Estimated by a model fitted to DFT

crystal, system, functional, result
hexagonal La2O3, nearest-neighbor Be_{i}–O_{i} pair, ML-estimated hybrid DFT (HSE06), binding energy (positive if they attract) (Be_i(+2) + O_i(+1) → Be_i–O_i(+3)) -0.17 eV
4H-SiC, nearest-neighbor Sn_{C}–Si_{i} pair, ML-estimated hybrid DFT (HSE06), binding energy (positive if they attract) (between neutral defects) 0.61 eV